# Values estimated by a neural network for known or invented materials (not calculations)

With ML-r2SCAN meta-GGA, we obtain for YRu2Sb2 [P4/nmm] a worst-axis resistivity scaling figure of merit ρ<sub>0</sub> × λ of 40.1 ×10⁻¹⁶ Ω m². Calculations on Y2ZnTe [R-3m] with ML-r2SCAN+rVV10 yield a worst-axis resistivity scaling figure of merit ρ<sub>0</sub> × λ of 25.0 ×10⁻¹⁶ Ω m². With ML-r2SCAN meta-GGA, we obtain for In3Ga6Co5Sn8 [Immm] a worst-axis resistivity scaling figure of merit ρ<sub>0</sub> × λ of 35.3 ×10⁻¹⁶ Ω m². Calculations on hexagonal LaCoSb [P6<sub>3</sub>/mmc] with ML-r2SCAN meta-GGA yield a worst-axis resistivity scaling figure of merit ρ<sub>0</sub> × λ of 56 ×10⁻¹⁶ Ω m². Calculations on tetragonal VPt<sub>5</sub>P [P4/mmm] with ML-r2SCAN meta-GGA yield a worst-axis resistivity scaling figure of merit ρ<sub>0</sub> × λ of 23.2 ×10⁻¹⁶ Ω m². With ML-r2SCAN meta-GGA, we obtain for trigonal Ca<sub>3</sub>La<sub>3</sub>Mg<sub>14</sub>Al<sub>4</sub>Au<sub>4</sub> [P-3m1] a worst-axis resistivity scaling figure of merit ρ<sub>0</sub> × λ of 45.2 ×10⁻¹⁶ Ω m². With ML-r2SCAN meta-GGA, we obtain for hexagonal LaIr<sub>6</sub>As<sub>4</sub> [P-6m2] a worst-axis resistivity scaling figure of merit ρ<sub>0</sub> × λ of 29.8 ×10⁻¹⁶ Ω m². With ML-r2SCAN meta-GGA, we obtain for monoclinic Sr<sub>3</sub>Mg<sub>2</sub>InSn<sub>3</sub>Au<sub>6</sub> [C2/m] a worst-axis resistivity scaling figure of merit ρ<sub>0</sub> × λ of 30.5 ×10⁻¹⁶ Ω m².